# Values estimated by a neural network for possibly hypothetical materials (not calculations)

At the ML-r²SCAN+rVV10 level, GaInMnS4 [P3m1] shows a modulus of rigidity of 19.6 GPa.
According to ML-DFT (r2SCAN), K3Na(TeO3)2 [P-3] has an estimated VBM–CBM gap of 3.90 eV.
At the ML-HSE06 with spin–orbit coupling level, the junction between In0.6875Ga0.3125P and GaP0.75Sb0.25, strained to GaAs (110) (remark: this method failed a lab check) shows a conduction band step from In0.6875Ga0.3125P to GaP0.75Sb0.25 of 0.26 eV.
According to ML-hybrid DFT (HSE06), SnFr2Te4 [P-1] has an estimated VBM–CBM gap of 1.55 eV.